NbN(100)/single-layer InSe junction / ML-r2SCAN+rVV10 / W$_{ad}$ (unrelaxed): 1.52 J/m²
La$_4$RuAl in F$\bar{4}$3m, cubic / ML-DFT (r2SCAN) / enthalpy of formation: -0.32 eV atom⁻¹
Pt$_5$Cu$_2$Ga in Pbam, orthorhombic / ML-DFT (r2SCAN) / bulk modulus: 223 GPa
amorphous S-Se-Ga (18 at.% Se and 10 at.% Ga, balance S) / ML-DFT (r2SCAN) (remark: a learned potential made the glass) / static dielectric constant ε$_0$: 6.39
Sm$_2$GeTaN$_5$ in Cmc2$_1$, orthorhombic / ML-DFT (r2SCAN) / m$_h$: 0.96 m₀
K$_4$TiFe$_6$O$_{14}$ in Cm, monoclinic / ML-r2SCAN+U / bulk modulus: 76 GPa
monolayer ZrNCl on Nb2CS2 / ML-r2SCAN+rVV10 / W$_{ad}$ (unrelaxed): 0.25 J/m²
amorphous Sn13Si11Ga6Te70 / ML-DFT (r2SCAN) (remark: a learned potential made the glass) / static dielectric constant ε$_0$: 26.3
Sr$_3$Zn$_4$Sn$_{13}$ in Pm$\bar{3}$n, cubic, Sn–Sr exchange defect, charge: 0 / ML-DFT (r2SCAN) / formation energy of a close antisite pair: 0.86 eV
Rh$_{24}$SiB$_{23}$ (001) surface in P$\bar{3}$m1, trigonal / ML-DFT (r2SCAN) / surface energy: 1.69 J/m²
Sr3H18C13N3O in P1, at 300 K / ML-DFT (r2SCAN) / lattice thermal conductivity without isotope scattering: 1.56 W/m-K
Rb4KPu3O12 in Immm / ML-DFT (r2SCAN) / m$_h$: 4.6 m₀
amorphous La-doped Al$_2$O$_3$ (21 cation % La) / ML-r2SCAN with HSE06's shift (remark: a learned potential made the glass; this method failed a lab check) / predicted E$_g$ (Tauc): 6.19 eV
Fe$_2$TiGe in Fm$\bar{3}$m, cubic, evaluated at temperature T = 300 K / ML-DFT (r2SCAN) / lattice thermal conductivity without isotope scattering: 61 W/m-K
BiCuPtSe$_3$ (001) surface in P2$_1$2$_1$2$_1$, orthorhombic, from the bulk band edges / ML-DFT (r2SCAN) / IP: 5.07 eV
amorphous silicon yttrium aluminum oxide (Y/(Si+Y+Al) = 0.33, Al/(Si+Y+Al) = 0.21) / an ML model of a learned potential / mass density (ρ): 3.41 g cm⁻³
TaSi2 on InGaAs2(001) / ML-DFT (r2SCAN) / interface energy: 1.53 J/m²
orthorhombic GeAsSe(001) with a λ-NdBO$_3$(011) overlayer / ML-r2SCAN+rVV10 with HSE06 band edges (remark: 4f levels left out) / VBM of NdBO$_3$ relative to GeAsSe: -0.26 eV
Na6WO6 in R-3 / ML-hybrid DFT (HSE06) / electronic part of the relative permittivity (ε$_{el}$): 2.94
C$_8$H$_{16}$F$_4$O$_2$S in P$\bar{1}$, triclinic / ML-r2SCAN+rVV10 / electron band mass: 5.2 m₀
Y$_9$H$_{11}$O$_8$ in R$\bar{3}$m, rhombohedral / ML-r2SCAN+rVV10 / predicted band gap E$_g$: 2.18 eV
CaLa$_2$Pd in Cmcm, orthorhombic / ML-DFT (r2SCAN) / predicted band gap E$_g$: 0.00 eV
LaYRh$_2$ in R$\bar{3}$m, rhombohedral / ML-DFT (r2SCAN) / plasma energy: 3.41 eV
C$_{10}$H$_{10}$O$_2$S$_2$ in P2$_1$, monoclinic, $\mathrm{S_{i}}$ diffusion, ion charge: 2, path: the easiest / ML-HSE06 on a learned potential's paths / migration barrier E$_m$: 0.64 eV